Estimated by a model fitted to DFT

When a P4/mbm Mo3B2 (110)/P-3m1 platinum diselenide (0001) stack is calculated with estimated r2SCAN+rVV10, the W_sep is 2.22 J/m².
When a P63mc Ru7B3 (10-10)/Fd-3m ScNi2 (100) stack is calculated with estimated r2SCAN+rVV10, the W_sep is 4.51 J/m².